- Ba3In2N4 [C2/c], neutral N vacancy, N-rich: ML-r2SCAN meta-GGA E_form 1.11 eV
- MgMnNiO4 [No. 75], neutral vacant oxygen site (Va_O), O-rich regime: ML-r2SCAN+U E_form 3.75 eV
- Tl3WO7 [No. 63], neutral vacant oxygen site (Va_O), O-rich regime: ML-r2SCAN meta-GGA E_form 0.73 eV
- Rb4GeI6 [P4/mnc], neutral I vacancy, I-rich: ML-r2SCAN+rVV10 E_form 2.76 eV
- manganese orthovanadate (Mn3V2O8) [No. 82], neutral vacant oxygen site (Va_O), O-rich regime: ML-r2SCAN+U E_form 4.57 eV
- AsTe2 [No. 164], neutral vacant tellurium site (Va_Te), Te-rich regime: ML-r2SCAN+rVV10 E_form 0.18 eV
- CeCa4O6 [Cmcm], neutral O vacancy, O-rich: ML-r2SCAN meta-GGA E_form 5.79 eV
- Cs2B2S7 [C2/c], neutral S vacancy, S-rich: ML-HSE06+D3 E_form 0.78 eV